{"compound": "monolayer InSe on Ir(111)", "method": "ML-r²SCAN+rVV10 with HSE06 band edges", "remark": "this method failed a lab check", "n-type barrier height [eV]": 0.55}